Calculated results with some random noise added

## gallium nitride, B on the Ga site neighboring Li on the Ga site
approximate HSE06 results
acceptor ionization energy (−1/0): 0.36 eV

## hexagonal La2O3 (P-3m1), Sr on La's site next to Zr on La's site
approximate HSE06 results
remark: the host may rearrange around Sr_La–Zr_La(-1)
acceptor ionization energy (−1/0): 4.86 eV

## HfO2 (Pca21), Ti on Hf's site
approximate HSE06 results
E(0/+1) - E$_{VBM}$: 0.84 eV

## aluminum nitride, B on the Al site neighboring Li on the Al site
approximate HSE06 results
remark: the host may rearrange around B_Al–Li_Al(+1)
E(0/+1) - E$_{VBM}$: 0.38 eV